Estimated by a model fitted to DFT

Crystal  Symmetry  System  Method  Remark  Result
HfO2  Pca21  Cd on Hf's site next to interstitial vanadium (V, which isn't a vacancy)  ML-HSE06 hybrid DFT  shallow levels aren't counted  (2−/−) defect level above the top of the valence band 4.67 eV
4H-SiC  -  nearest-neighbour pair of an extra C atom between lattice sites and Ti occupying one Si site  ML-estimated HSE06  shallow levels aren't counted  +1/0 level relative to the VBM 1.36 eV
wurtzite GaN  -  interstitial K complexed with interstitial vanadium  ML-predicted HSE06 hybrid DFT  shallow levels aren't counted  transition level above valence band (+2/+1) 2.42 eV
alpha-Al2O3  R-3c  Ge_Al-P_Al complex  ML-predicted HSE06  shallow levels aren't counted  ε(-3/-5) − E_V 7.71 eV
monoclinic ZrO2  P21/c  In on Zr's site next to interstitial Cr  surrogate HSE06  shallow levels aren't counted  position of the +3/+2 level above the VBM 0.2 eV